Estimates, from a fitted model

Columns: ML-estimated bandgap [eV]; ML-estimated polycrystalline shear modulus [gigapascals]
Ta7O2.4Te21.6I10 [P-1]: 0.46 12.5
Tl2La3S3F5: 2.81 30.4
rubidium cerium mercury selenide (RbCeHgSe3): 2.05 13.2
rubidium yttrium silver sulfide (RbY2AgS4) [Cmcm]: 2.40 28.0
potassium zirconium selenide (K4Zr3Se14): 1.88 13.4
zirconium indium arsenide (Zr0.05In0.95As): 0.57 26.2
thallium gold oxide (Tl1.92Au0.08O3): 2.25 34.7
Pb2Cr4O9F2: 1.34 49.1
Hg3Ce2Se2Cl8: 3.05 12.5
Te0.995Bi0.005O3: 3.11 103
BaSc2Te4 [Fd-3m]: 0.99 22.8
NaAlO8S2: 8.11 34.6
SnInMnLiS5: 1.78 24.3
Li2Ni3Se4O12: 4.03 34.6
NaTb3Bi4S12: 1.24 26.7
EuSm4Si3S7O10: 2.63 37.3
potassium vanadium lithium sulfide (K2VLiS4): 2.19 8.6
Mn0.08Fe0.92N2C2S2: 3.25 13.0
potassium aluminum sulfide (KAlS3): 3.06 10.4
lutetium gallium oxide (Lu2Ga0.1O2.9): 5.65 73
cesium molybdenum bromide (Cs2MoBr6): 1.47 6.3
Zn2K2Si6O15: 6.61 29.9
Ag8SiSe6: 1.09 12.5
Cu2Tm6SrGeS13: 2.25 35.9